ML estimates for possibly hypothetical materials (not calculations)

We ran ML-r2SCAN+rVV10 on Mg2Sn (Fm-3m) and found that its rigidity modulus is 35.1 GPa.
We ran ML-r2SCAN on Sc3TlB (Pm-3m) and found that its rigidity modulus is 59 GPa.